Machine-learning estimates, not calculations

ML-estimated r²SCAN+rVV10 run on Nb(110)/NbPd3(101) interface finished: work of separation = 4.17 J/m²
ML-estimated r²SCAN+rVV10 run on LaZn(110)/NbP(001) interface finished: work of separation = 3.15 J/m²